Properties predicted by machine learning for known or invented materials:

Calculations on a-In-Ba-Sn-O (cation ratio In:Ba:Sn = 75:14:11) with ML-r²SCAN+rVV10 (remark: a learned potential made the glass) yield a density ρ of 6.56 g/cm^3.

Calculations on a-In0.6Hf0.4O1.7/InGaAs2 with ML-r²SCAN with hybrid band edges, after melting in r²SCAN (remark: this method failed a lab check) yield a barrier height for electrons going from InGaAs2 to In0.6Hf0.4O1.7 of 0.67 eV.